Se5Sn4V (C2/m, No. 12); ML-r2SCAN meta-GGA; reflectance (450 nm): 53.8 %